Formula, Symmetry, System, Method, Remark, Result
Ir(001) on CoSi(110) (FeSi structure), -, -, ML-r²SCAN+rVV10, this method failed a lab check, interfacial work of separation 4.72 J/m^2
RuO2, Pbcn, (221) surface, ML-r2SCAN, -, electron work function 5.43 eV
Y9Zn3Cu2Ag3, Cmcm, -, ML-r2SCAN, -, bulk elastic modulus 66 GPa
rhombohedral GeTe(11-20) contacted by hexagonal Nb₃S₄(10-10), -, -, ML-r²SCAN+rVV10 with HSE06 band edges, this method failed a lab check, n-type barrier height 0.48 eV
Se₆O₂N₄F₆, "P2₁/c, monoclinic", -, ML-HSE06, -, predicted band gap Eg 3.15 eV
C₁₆H₁₅NOS, "Cc, monoclinic", -, ML-DD-RSH-CAM with spin-orbit coupling, -, predicted band gap Eg 5.21 eV
amorphous Ge16Si9Te68Se7, -, -, ML-r²SCAN+D3, a learned potential made the glass, predicted bandgap energy with band tails omitted 1.05 eV
Fe₂P₃Se, "Pm, monoclinic", "pair of P_Fe and Fe_P antisite defects, charge: 0", ML-r2SCAN, -, swap energy ΔE_swap for two nearby atoms 3.48 eV
GaCo₈Sc₃, "R3m, rhombohedral", -, ML-r2SCAN, -, G 35.6 GPa
In₄Ni₂MgY, "Amm2, orthorhombic", -, ML-r2SCAN, -, bulk elastic modulus 84 GPa
NaTaO₃/NaNbO₃ heterojunction on a (001) InScO₃ substrate, -, -, an ML model of a dielectric-dependent hybrid + spin-orbit coupling, this method failed a lab check, conduction band offset of NaNbO₃ with respect to NaTaO₃ -0.72 eV
Mg₃Na₂F₈, "Cmcm, orthorhombic", -, ML-r²SCAN+rVV10, -, hole eff. mass 10.2 m_e
amorphous Si74Ca14Al12 oxide, -, -, ML-r2SCAN, a learned potential made the glass, total dielectric constant (electronic + ionic) 5.38
Ga₁₄Zr₅Ba₁₂O₃₅, "P6₃/mcm, hexagonal", -, ML-r2SCAN, -, G 58 GPa
Mn2CrFeTc2Al2, P-4m2, -, ML-r2SCAN, -, bulk elastic modulus 145 GPa
Al₀.₅₆₂₅Ga₀.₄₃₇₅As₀.₈₇₅Sb₀.₁₂₅/AlAs₁₋ₓPₓ (x = 0.5) heterojunction on a (001) GaAs substrate, -, -, ML-HSE06 + spin-orbit coupling, this method failed a lab check, valence band offset of Al₀.₅₆₂₅Ga₀.₄₃₇₅As₀.₈₇₅Sb₀.₁₂₅ with respect to AlAs₀.₅P₀.₅ 0.70 eV
(0001) La₂Ra₃H₃N₅ surface, "R-3m, rhombohedral", from the bulk band edges, ML-r2SCAN, -, valence band maximum below the vacuum level 1.92 eV
In₂O₃(110) (bixbyite structure) covered by Ce(001), -, -, ML-r²SCAN+rVV10 with HSE06 band edges, -, n-type barrier height -0.65 eV
BaSr2CaAu, P4/mmm, -, ML-r2SCAN, -, bulk elastic modulus 19.9 GPa
IrTiMgSi, "C2/m, monoclinic", -, ML-r2SCAN, -, bulk elastic modulus 146 GPa
CuTaAs, "P4/nmm, tetragonal", -, ML-r2SCAN, -, enthalpy of formation -0.23 eV per atom
1L TiS₃ on a TiN(100) electrode, -, -, ML-r²SCAN+rVV10, -, unrelaxed W_sep 1.15 J/m^2
MgCeLaN₃, "P2₁/m, monoclinic", -, ML-r2SCAN, -, predicted band gap Eg 1.09 eV
InCa₂S₄, "P-1, triclinic", "neutral missing indium atom (VIn), in the indium-rich limit", ML-r²SCAN+rVV10, -, formation energy E_f 3.66 eV